Estimates, from a fitted model

Columns: ML-estimated band-gap energy [electron volts]; ML-estimated thermal conductivity [W m⁻¹ K⁻¹]; ML-estimated melting point T_m [K]
RbY₂Cu₀.₉₅Tl₀.₀₅S₄ | 2.0 1.52 1552
Cs2P2PdS6 | 2.1 0.95 843
NaZn₂InS₄ | 3.1 3.29 1366
hexagonal CoI₃O₉ [P6₃] | 3.0 1.47 731
Sr3Mo2Se7 [I4/mmm] | 0.79 1.00 1402
Sr₀.₃Mg₀.₇In₂Sb₂ | 0.22 1.76 892
CdMgSnSe4 | 1.9 1.33 1125
Sc(CuS)₃ | 1.1 1.46 1389
La₁.₉Gd₀.₁BP₃O₁₂ | 7.6 3.31 1583
TiTeO | 0.38 5.2 1436
Yb2Te2O7 | 3.5 2.58 1610
As3Cu8LaO19Si | 2.4 2.51 1356
Cs₀.₉₂Rb₀.₀₈Cl | 8.0 0.69 886
SrAgLiGeSe₄ | 1.7 0.65 1107
GdIn(FeS₃)₂ | 0.9 1.31 1338
Na₂La₂Sb₂S₉ | 2.1 0.96 1080